Surrogate-model predictions

formula & theory & remark & ideal work of separation (W_sep) [J/m²] \\
\hline
film of HoRh(110) on MnIr(112) & ML-r2SCAN+rVV10 & - & 3.6 \\
film of Pb₂OClF(010) on Ag₂ZnSnS₄(001) & ML-r2SCAN+rVV10 & - & 0.4 \\
film of HfB₂(101̄1) on SrCuAs(101̄0) & ML-r2SCAN+rVV10 & this method failed a lab check: work of separation & 1.6 \\
P-3m1 PtTe2(0001) on Cmcm DyCl3(001) & ML-r2SCAN+rVV10 & this method failed a lab check: work of separation & 0.2 \\
film of Nb₃Si₂(110) on SnO₂(110) & ML-r2SCAN+rVV10 & this method failed a lab check: work of separation & 3 \\
film of HfPdSn(100) on AgScO₂(011̄2) & ML-r2SCAN+rVV10 & - & 2 \\
film of IrSi(011) on ZnF₂(101) & ML-r2SCAN+rVV10 & this method failed a lab check: work of separation & 0.9 \\
P63/mcm Hf5Al3N(10-10) on Pm-3m PrMg(110) & ML-r2SCAN+rVV10 & - & 2.3 \\
film of Pd₄S(100) on NbIr(101) & ML-r2SCAN+rVV10 & - & 4.3 \\
Pm-3m FeCo(110) on Pm-3m Mg3NF3(100) & ML-r2SCAN+rVV10 & this method failed a lab check: work of separation & 1.3 \\
film of Bi(0001) on Sr₂NI(101̄4) & ML-r2SCAN+rVV10 & this method failed a lab check: work of separation & 0.4 \\
film of Ti₂AlN(0001) on CoSi(111) & ML-r2SCAN+rVV10 & - & 5 \\